Rough figures, taken from calculations and perturbed at random.

[approximate PBE0] The pair binding energy for Mg_Al⁻ + N_O⁺ → (Mg_Al-N_O)⁰ (energy released on pairing) for the (N_O + Mg_Al) complex in α-aluminum(III) oxide is 0.58 eV.
Checked the approximate r2SCAN meta-GGA pair binding energy for Zn_Cu⁻ + V_O⁰ → (Zn_Cu-V_O)⁻ (energy released on pairing) for Zn on Cu's site next to a vacancy of O in Cu2O (Pn-3m) and got about 0.43 eV.
For a system consisting of the (N_C + N_C) complex in diamond (carbon), the approximate r2SCAN meta-GGA pair binding energy for N_C⁰ + N_C⁺ → (N_C-N_C)⁺ (energy released on pairing) is 1.62 eV.
Note that the approximate r2SCAN meta-GGA pair binding energy for Ca_Ga⁰ + Hf_Ga⁺ → (Ca_Ga-Hf_Ga)⁺ (energy released on pairing) for the (Hf_Ga + Ca_Ga) complex in β-gallium sesquioxide (C2/m) is about 0.50 eV.
Approximate HSE06 hybrid DFT pair binding energy for E_F = E_v + E_g/2 (energy released on pairing) for the (V_N + Ge_Si) complex in beta-trisilicon tetranitride: about 1.11 eV.
As for the (Cl_C + Be_Si) complex in 4H-carborundum, the pair binding energy for Be_Si²⁻ + Cl_C²⁺ → (Be_Si-Cl_C)⁰ (energy released on pairing) with approximate HSE06 hybrid DFT comes out at about 3.62 eV.
